amorphous Si16Ga11Ge11Se55S7 by an ML model of a learned potential => volumetric mass density 3.72 g/cm3